HfRhAg (P3m1) by ML-r2SCAN → reflectance (λ = 650 nm) 47 %
ZrSc₃Au₈ (P3m1) by ML-r2SCAN → reflectance (λ = 650 nm) 55 %
Sr₆In₁₆NiRh₆Au₉ (Cm) by ML-r2SCAN → reflectance (λ = 650 nm) 62 %
LaYAl₄ (P-1) by ML-r2SCAN → reflectance (λ = 650 nm) 57 %
Ce₆Mg₂₃Ga₃Co₆As₄ (Fm-3m) by ML-r2SCAN → reflectance (λ = 650 nm) 54 %
Nb₃Rh₂GaAl₃ (P-62m) by ML-r2SCAN → reflectance (λ = 650 nm) 60 %
Mg₇Au₂Pd (Pbam) by ML-r2SCAN → reflectance (λ = 650 nm) 82 %
Si₃Co₂Pt₂ (Cmmm) by ML-r2SCAN → reflectance (λ = 650 nm) 51 %
YTi₈Cr₂B₂C₇ (P-3m1) by ML-r2SCAN → reflectance (λ = 650 nm) 49 %
LaAsCuSi₂ (I-4m2) by ML-r2SCAN → reflectance (λ = 650 nm) 52 %
Mg₃ScZn₂Ag₁₂Ge₂ (Cm) by ML-r2SCAN → reflectance (λ = 650 nm) 71 %
BaGaSbGe (Pmmm) by ML-r2SCAN → reflectance (λ = 650 nm) 60 %
Hf₆PtSn₂ (P-62m) by ML-r2SCAN → reflectance (λ = 650 nm) 55 %
HfV₃InRuC₄ (R3m) by ML-r2SCAN → reflectance (λ = 650 nm) 55 %
Ba₂RuCGa (Imm2) by ML-r2SCAN → reflectance (λ = 650 nm) 46 %
TaMo4 (C2/m) by ML-r2SCAN → reflectance (λ = 650 nm) 61 %
NdSiSnPd2 (I4/mmm) by ML-r2SCAN → reflectance (λ = 650 nm) 53 %
La₂PbH₂ (I4/mmm) by ML-r2SCAN → reflectance (λ = 650 nm) 46 %
NiCu₂Au (I4/mmm) by ML-r2SCAN → reflectance (λ = 650 nm) 65 %
Yb3Ga9Ge2 (R-3m) by ML-r2SCAN → reflectance (λ = 650 nm) 64 %
ZrRhRuGe (I-4m2) by ML-r2SCAN → reflectance (λ = 650 nm) 51 %
SrRh₂Ga₉ (P6/mmm) by ML-r2SCAN → reflectance (λ = 650 nm) 64 %
In₂Ga₆Cu₃Pd₁₁ (P4/mmm) by ML-r2SCAN → reflectance (λ = 650 nm) 62 %
LaMg₂CuAgHg (Cmm2) by ML-r2SCAN → reflectance (λ = 650 nm) 66 %